C3H10Br2N2O4 in P-1, No. 2 by ML-r2SCAN+rVV10 => formation energy per atom -0.5 eV per atom
MgH2Se2O8 in P21/c, No. 14 by ML-HSE06 => estimated energy band gap 5.7 eV